# Approximate values from a learned model for real and hypothetical materials

[ML-r2SCAN] Y3Pd7Al4 (C2/m): modulus of rigidity (G) = 41.9 GPa
[ML-r²SCAN+rVV10] a-Si0.59Al0.35Ti0.06OxNy (N/(N+O) = 0.56) (remark: a learned potential made the glass): tensile modulus = 183 GPa
[ML-HSE06] La9Sc3Co3AsC13 (C2/m): estimated VBM–CBM gap = 0.00 eV
[ML-r²SCAN+rVV10] K3SbTe3Se (R3m): B_0 = 15.1 GPa